{"formula": "V4Mn3Al", "sg": "P4/mmm", "xc": "ML-r²SCAN", "lowest bulk plasmon energy [eV]": 17.3}